# Neural-network predictions (not first-principles results)

Within ML-r²SCAN, the (10-1) surface of Zr5Ta [C2/m] is found to have an electron work function of 3.39 eV.
amorphous Ge-Se-Si-Te (18 at.% Se, 17 at.% Si and 16 at.% Te, balance Ge) was studied in ML-r2SCAN+rVV10 (remark: a learned potential made the glass), where its mass density equals 4.71 g cm⁻³.